Estimated by a model fitted to DFT

According to ML-HSE06, B on Hf's site next to interstitial H in baddeleyite-type HfO2 (remark: shallow levels aren't counted) has a transition level above valence band (0/-2) of 4.17 eV. According to ML-HSE06, a single Pt atom replacing Si adjacent to an extra Cu atom between lattice sites in diamond cubic Si has a binding energy (positive if they attract) (Pt_Si(-1) + Cu_i(0) → Pt_Si–Cu_i(-1)) of 1.05 eV. According to estimated HSE06, the Sb_Si-N_i pair in 4H-SiC has a binding energy (positive if they attract) (Fermi level at the conduction band's bottom) of 0.49 eV. According to estimated HSE06, the Mg_Ga-Ni_i complex in zinc-blende GaSb has a binding energy of the 0 complex of 0.27 eV. At the ML-HSE06 level, a single Si atom replacing Hf and substitutional Fe on the Si site side by side in hafnon, HfSiO4 shows a binding energy (attraction positive) for Fe_Si(+1) + Si_Hf(0) → Fe_Si–Si_Hf(+1) of 0.85 eV. At the estimated HSE06 level, vacancy-assisted Lu on C sites (with V_C) [+3] in C in Fd-3m (diamond-cubic) shows a hopping barrier for long-range diffusion of 8.7 eV. At the ML-HSE06 level, the La_Al-Na_Al complex in zinc-blende AlAs in F-43m shows an energy released by the reaction La_Al(0) + Na_Al(-2) → La_Al–Na_Al(-2) of 0.06 eV. At the surrogate HSE06 level, a complex of a single Sc atom replacing Y and the O monovacancy at nearest-neighbour separation in bixbyite Y2O3 (remark: shallow levels aren't counted) shows a (+2/+1) level measured from the valence band maximum of 3.3 eV.